Cu2IrO6 in Pnnm, no. 58, (100) face / ML-r2SCAN meta-GGA / surface energy per unit area: 0.7 J/m²
Ca3GeO4Cl2 in P-43m, interstitial Ca, in the growth that favours it most / ML-r2SCAN with HSE06 band edges (remark: further charges may be stable) / formation energy ΔE_f with the Fermi level at the center of the bandgap: 2.8 eV
F5MnRb3 in I4/mcm, no. 140 / ML-r2SCAN+U and HSE06 / ε(0): 8
FeMo6NbNiTa6V in C2/m, no. 12 / ML-r2SCAN meta-GGA / intraband plasma frequency: 3.5 eV
O3SbZn in R3, no. 146 / ML-r2SCAN meta-GGA / bulk modulus: 131 GPa
Cu5N5Sc6Zr9 in Cmcm, no. 63 / ML-HSE06 hybrid DFT / estimated energy gap: 0.0 eV
GaS5SbSn2 in Cmc21, no. 36 / ML-HSE06 hybrid DFT / estimated energy gap: 1.6 eV
amorphous Ga54Si11Se23Te12 / ML-r2SCAN with HSE06's shift (remark: a learned potential made the glass; this method failed a lab check) / estimated Tauc-plot optical bandgap: 1.0 eV
Cu2Ni5Rh4 in C2/m, no. 12 / ML-r2SCAN meta-GGA / intraband plasma frequency: 4.3 eV
ZnMnS2 in R3m / ML-HSE06+D3 / estimated energy gap: 3.3 eV
Mg2YAgS4 in P2/m / ML-r2SCAN meta-GGA / clamped-ion dielectric permittivity ε(∞): 6.0
amorphous strontium titanium silicon yttrium oxide (Ti/(Sr+Ti+Si+Y) = 0.19, Si/(Sr+Ti+Si+Y) = 0.16, Y/(Sr+Ti+Si+Y) = 0.11) / ML-r2SCAN+rVV10 (remark: a learned potential made the glass) / elastic modulus: 67 GPa
Al3Ga4In2P9 in C2/m, no. 12, Se(P) / ML-r2SCAN with HSE06 band edges (remark: further charges may be stable) / (1+/0) level relative to the valence band maximum: 2.0 eV
amorphous ZrPON (25.5 at.% Zr, 9 at.% P, 49.8 at.% O and 15.7 at.% N) / ML-r2SCAN+rVV10 (remark: a learned potential made the glass) / E_form: -2.9 eV per atom
amorphous titanium aluminum oxide (Al/(Ti+Al) = 0.28) / ML-r2SCAN meta-GGA (remark: a learned potential made the glass) / ε_s: 23
Au alloyed with Ti (T = 450 K) / ML-r2SCAN meta-GGA / grain-boundary segregation free energy ΔG_seg: -0.1 eV